Approximate values from a learned model for known or invented materials (not simulated directly).

| compound | space group | functional | result |
|---|---|---|---|
| W₄Ba₂C₅ | R-3m | ML-r2SCAN | formation energy -0.03 eV atom⁻¹ |
| Cr₁₂Al₂Ge₃C₆O | P31m | ML-r2SCAN | bare plasma frequency ω_pl 1.92 eV |
| Y(0001) on ZrO2(210) (polar orthorhombic hafnia structure) | - | ML-r2SCAN+rVV10 with HSE06 band edges | n-type Schottky barrier height 0.92 eV |
| RbLiV2O6 | R-3 | ML-r2SCAN | static dielectric constant κ 8.8 |